Surrogate-model predictions

ML-estimated r2SCAN+rVV10 predicts that TaN(11$\bar{2}$0) [P$\bar{6}$m2] with an YGe(010) overlayer has an interface separation energy of 2.97 J/m².
ML-estimated r2SCAN+rVV10 gives Ru(0001) deposited on Ta$_2$B(101) (CuAl2 structure) (remark: this method has passed no lab check, and failed one on pairs that react) a work of interfacial separation per unit area of 5.32 J/m².
ML-estimated r2SCAN+rVV10 gives YCu$_5$(10$\bar{1}$0) with a NbSi$_2$(0001) overlayer an interface separation energy of 3.23 J/m².
ML-estimated r2SCAN+rVV10 gives MoC(10$\bar{1}$0) with a Nb$_2$B$_3$(010) overlayer an interface separation energy of 5.12 J/m².
ML-estimated r2SCAN+rVV10 predicts that Fd-3m YNi2(100) on Fm-3m NaCl(100) (remark: this method failed a lab check: work of separation) has an interface separation energy of 0.44 J/m².
ML-estimated r2SCAN+rVV10 predicts that KO(111) with a Fe$_3$Si(100) overlayer (remark: this method failed a lab check: work of separation) has an interface separation energy of 0.42 J/m².
ML-estimated r2SCAN+rVV10 predicts that P6/mmm Li3N(11-20) on Cmc21 Ge2ON2(110) has an interface separation energy of 2.78 J/m².
ML-estimated r2SCAN+rVV10 predicts that HfH$_2$(101) with a Ni$_3$S$_2$(10$\bar{1}$1) overlayer has an interface separation energy of 1.95 J/m².
ML-estimated r2SCAN+rVV10 predicts that Sb$_2$Te(0001) with a Sm(0001) overlayer has an interface separation energy of 1.86 J/m².
ML-estimated r2SCAN+rVV10 gives AgAlTe$_2$(110) with a Cs$_2$ZrCl$_6$(100) overlayer an interface separation energy of 0.17 J/m².
ML-estimated r2SCAN+rVV10 predicts that Cmcm HfGe2(010) on R-3m PdCoO2(01-12) has an interface separation energy of 2.97 J/m².
ML-estimated r2SCAN+rVV10 predicts that Ta(110) on Mo2N(101) (anti-anatase structure) (remark: this method has passed no lab check, and failed one on pairs that react) has a work of interfacial separation per unit area of 4.94 J/m².
ML-estimated r2SCAN+rVV10 predicts that Bi$_2$Se$_3$(0001) with a Nd(0001) overlayer (remark: this method failed a lab check: work of separation) has an interface separation energy of 1.94 J/m².
ML-estimated r2SCAN+rVV10 gives TiO(001) with a TiB$_2$(10$\bar{1}$1) overlayer an interface separation energy of 2.52 J/m².
ML-estimated r2SCAN+rVV10 predicts that FeCo(110) with a LuIr$_2$(110) overlayer has an interface separation energy of 3.96 J/m².
ML-estimated r2SCAN+rVV10 predicts that P3121 BeF2(10-10) on P-3m1 CaMg2N2(10-11) has an interface separation energy of 0.95 J/m².